{"formula": "BaH2At2", "sg": "C2/m", "xc": "ML-r²SCAN shifted to the HSE06 gap + SOC", "direct-transition absorption coefficient α(589 nm) [per μm]": 0.1}